Values estimated by a neural network for possibly hypothetical materials:

According to ML-r2SCAN, LaGa3Co7Ge2Ru in Pmm2 has an energy of formation of -0.19 eV per atom.
According to ML-r2SCAN, Si2BC2P in Cmc2_1 has an energy of formation of -0.24 eV per atom.
At the ML-r2SCAN level, Cr3Pd4Ga in P-6m2 shows an energy of formation of -0.25 eV per atom.
According to ML-r2SCAN, ZnScGaTiN4 in Pc has an energy of formation of -1.16 eV per atom.
According to ML-HSE06+D3, Cs8Li5Au3Te8 in P-6m2 has an energy of formation of -1.05 eV per atom.
According to ML-r2SCAN+rVV10, Mn2Ag2TeSCl8 in R3 has an energy of formation of -0.97 eV per atom.
According to ML-r2SCAN, As2TeSe2 in R3m has an energy of formation of -0.06 eV per atom.
According to ML-r2SCAN, HoMnSi in Pnma has an energy of formation of -0.66 eV per atom.
According to ML-r2SCAN, LaTb2In3F18 in I4_1/amd has an energy of formation of -3.58 eV per atom.
According to ML-HSE06+D3, YbIn3O3(OH)5F in Pmn2_1 has an energy of formation of -1.78 eV per atom.
According to ML-r2SCAN+rVV10, C14H14Bi4O3 in P-1 has an energy of formation of -0.13 eV per atom.
At the ML-r2SCAN level, Mo5Sb in C2/m shows an energy of formation of 0.07 eV per atom.